In place of calculations or measurements, all entries below give a machine-learned model's estimate of what the named method would yield. Some random noise has been added.

At the ML-HSE06 level, the pair binding energy (neutral charge states, negative if unbound) for a complex of Bi substituting for W and Br substituting for S at nearest-neighbour separation in monolayer WS2 is 2.3 eV.
For the work of adhesion (energy per area to part the interface into relaxed surfaces, leaving the impurity where the energy is lower) for a layer of Bi(0001) on a substrate of NiSi(111) (MnP structure) with N at an areal density of 2.6 nm^-2 sandwiched between them (remark: not checked against measurements), the ML-r2SCAN value is about 0.4 J/m².
For the La3In/Si(001) heterointerface hosting one Ti atom in an interstitial position (remark: an idealized interface), the ML-r2SCAN segregation energy (final minus initial energy as the dopant leaves the semiconductor interior for the best interface site) is about -1.20 eV.
ML-HSE06 defect-pair binding energy for a defect pair in α-Al2O3 with Mo substituting for Al next to the Na-on-Al substitution (remark: all defects neutral): about 2.49 eV.
If ML-r2SCAN is used for Re(0001) in contact with Si3N4(0001) (β-silicon nitride structure) across an interface containing B at an areal density of 10.0 nm^-2 (remark: not checked against measurements), the resulting relaxed separation work is 2.95 J/m2.
The ML-r2SCAN number for the relaxed film-substrate work of separation of the Sn(100)/Li2O(111) (antifluorite structure) boundary decorated with an amount of C equivalent to 0.67 ML (remark: not checked against measurements) is 0.2 J/m².
The entry for a vacancy with one S on neighbouring lattice sites in germanium after capturing an interstitial Zn atom (remark: all defects neutral) records the ML-HSE06 binding energy of the added interstitial as about 4.2 eV.
If you need the impurity-modified work of separation for the interface between Ag(111) and B-type pentoxide-type Nb2O5(111) containing 13.9 Mg atoms per square nanometre (remark: not checked against measurements), ML-r2SCAN gives 2.1 J/m².
The film-substrate work of separation (including relaxation, with the impurity remaining on the surface where it is more stable) that ML-r2SCAN+rVV10 assigns to the interface between W(110) and TiN(001) (rock salt structure) containing Zr at an areal density of 8.4 nm^-2 (remark: this method has passed no lab check, and failed one on pairs that react) is 2.8 J/m2.
